Rough figures, taken from calculations and perturbed at random

Within approximate HSE06, F at an O site beside C on the O site in monoclinic HfO2 (remark: at or just beyond a band edge in HSE06) is found to have a transition level above valence band (-1/-2) of 5.9 eV.